Machine-learning estimates, not calculations

formula & case & functional & remark & result \\
\hline
β-Ga2O3 & As on the Ga site next to substitutional Ti on the Ga sublattice & ML-HSE06 & - & binding energy (positive if they attract) (As_Ga(0) + Ti_Ga(0) → As_Ga–Ti_Ga(0)) 0.05 eV \\
wurtzite GaN & yttrium substituting for gallium paired with a carbon atom at an interstitial site & estimated HSE06 & shallow levels aren't counted & transition level for +2/+1 relative to the VBM 1.18 eV \\
rock-salt MgO & nearest-neighbor pair of a H interstitial and P on the O site & ML-HSE06 & - & binding energy evaluated at the valence band's top -1.23 eV \\
B4 ZnO & Cu atom at an interstitial site beside a Na atom occupying a Zn site & surrogate HSE06 & - & binding energy of the pair in charge state +1 1.43 eV \\